Surrogate-model predictions

We ran estimated HSE06 on interstitial Fe beside the O vacancy in zincite (ZnO) (remark: shallow levels aren't counted) and found that its depth of the +1/0 level below the CBM is 0.06 eV.
When the N_O substitutional defect and Sn on the Hf sublattice side by side in monoclinic HfO2 is calculated with ML-estimated HSE06 (remark: shallow levels aren't counted), the ε(+2/-1) above the valence band maximum is 1.74 eV.
We ran ML-HSE06 on the nearest-neighbour configuration of As occupying one Si site and Hf at a site normally held by Si in quartz (SiO2) (space group P3221) and found that its energy lowering upon pairing, As_Si(+1) + Hf_Si(0) → As_Si–Hf_Si(+1) is 0.26 eV.
When C on N's site next to Sn on Al's site in wurtzite AlN is calculated with ML-HSE06, the binding energy associated with C_N(0) + Sn_Al(+1) → C_N–Sn_Al(+1) is 0.63 eV.
When interstitial Cu beside a Mg atom occupying a C site in diamond (C) is calculated with ML-HSE06, the binding energy of the pair in charge state +1 is 2.8 eV.
When the K_i-N_i pair in anatase TiO2 (space group I41/amd) is calculated with ML-HSE06, the binding energy (positive if they attract) (K_i(+1) + N_i(0) → K_i–N_i(+1)) is 0.14 eV.
When a S_O substitution next to a K interstitial in bixbyite In2O3 is calculated with surrogate HSE06, the binding energy (positive if they attract) (between neutral defects) is 0.05 eV.
When an interstitial H atom with the Sr-on-In substitution as its nearest neighbour in crystalline InGaZnO4, with Ga and Zn ordered in rows is calculated with surrogate HSE06, the binding energy for Sr_In(0) + H_i(+1) → Sr_In–H_i(+1) is 0.38 eV.